# Estimates from a network trained on simulations for materials that may not exist (not first-principles results)

Crystal & Theory & Remark & Electron barrier [eV] \\
\hline
film of amorphous Lu0.9Mg0.1O1.45 on 4H-SiC & ML-r2SCAN with hybrid band edges & a learned potential made the glass; this method failed a lab check & -0.03 \\
film of amorphous Al0.9Mg0.1O1.05N0.26 on GaN & ML-r2SCAN with hybrid band edges & a learned potential made the glass; this method failed a lab check & 2.02 \\
amorphous Al0.5As0.5O1.22N0.52 on 4H-SiC & ML-r2SCAN with hybrid band edges & a learned potential made the glass; this method failed a lab check & 0.50 \\
amorphous Ge0.8Hf0.2O1.22N0.52 on GaN & ML-r2SCAN with hybrid band edges & a learned potential made the glass; this method failed a lab check & 0.93 \\
amorphous Nd2Zr2O7 on Si & ML-r2SCAN with hybrid band edges & a learned potential made the glass; this method failed a lab check; 4f levels left out & 1.61 \\
film of amorphous Lu0.6Si0.4O1.24N0.31 on 4H-SiC & ML-r2SCAN with hybrid band edges & a learned potential made the glass; this method failed a lab check & 1.07 \\
film of amorphous AlO1.29N0.14 on single-layer WSe2 & ML-r2SCAN with hybrid band edges & a learned potential made the glass; this method failed a lab check & 1.23 \\
film of amorphous Zr0.6Er0.4O1.71La0.19 on GaN & ML-r2SCAN with hybrid band edges & a learned potential made the glass; this method failed a lab check; 4f levels left out & 1.43 \\
film of amorphous Hf0.7Si0.3O2 on Si & ML-r2SCAN with hybrid band edges & a learned potential made the glass; this method failed a lab check & 1.76 \\
amorphous Mg0.8Y0.2O1.1 on Si & ML-r2SCAN with hybrid band edges & a learned potential made the glass; this method failed a lab check & 1.49 \\
film of amorphous Pr0.7Ta0.3O1.8 on Si & ML-r2SCAN with hybrid band edges & a learned potential made the glass; this method failed a lab check; 4f levels left out & 1.71 \\
film of amorphous Al0.9Zn0.1O1.45 on Si & ML-r2SCAN with hybrid band edges & a learned potential made the glass; this method failed a lab check & 1.27 \\